Surrogate-model predictions for materials that may not exist (not simulated directly)

According to ML-r2SCAN+rVV10, a-Te₄₅P₂₂Se₁₈In₁₅ (remark: a learned potential made the glass) has a Young's modulus of 22 GPa.
At the ML-r2SCAN meta-GGA level, IrTe₁₂V₅(100) surface (space group Cm, monoclinic) shows a work function of 5.0 eV.
According to ML-r2SCAN meta-GGA, LaAuIn2 (space group Cmcm) has an estimated band gap of 0.0 eV.
According to ML-r2SCAN with HSE06 band edges, an Al atom occupying a Mg lattice site in Ge₂MgO₅ (space group P1̄, triclinic) (remark: further charges may be stable) has a transition level above valence band (+1/0) of 4.6 eV.
At the ML-r2SCAN meta-GGA level, Ag alloyed with Zr (T = 600 K) shows a free energy of segregation to grain boundaries of -0.1 eV.
According to ML-r2SCAN+rVV10, amorphous Hf48Al35Ge17 oxynitride with 29% N (remark: a learned potential made the glass) has a formation energy of -2.6 eV/atom.
At the ML-r2SCAN meta-GGA level, a-HfO₂-Ta₂O₅-TiO₂-Al₂O₃ (19.4 mol% TiO₂, 9.7 mol% Ta₂O₅ and 4.6 mol% Al₂O₃, balance HfO₂) (remark: a learned potential made the glass) shows a static dielectric constant of 19.
At the ML-r2SCAN meta-GGA level, Al₂Mo₄Zr(010) surface (space group Cmmm, orthorhombic) shows a surface energy of 2.2 J/m².
According to ML-r2SCAN+rVV10 with HSE06 band edges, the CaCrO₄(101)/KYS₂(101̄4) interface has a valence offset (film less substrate) of -2.7 eV.
At the ML-r2SCAN meta-GGA level, the (21-30) surface of HfPd3Al2 (space group P6/mmm) shows a work function of 4.3 eV.
At the ML-r2SCAN meta-GGA level, a-La₀.₆₆Si₀.₂₄Y₀.₁O₁.₀₄N₀.₃₉ (remark: a learned potential made the glass) shows a formation energy of -2.9 eV/atom.
At the ML-r2SCAN with HSE06 band edges level, a Mg atom occupying a Cu lattice site in copper silver sulfide (AgCuS) (space group Pnma, orthorhombic) (remark: further charges may be stable) shows a transition level above valence band (+1/0) of 1.2 eV.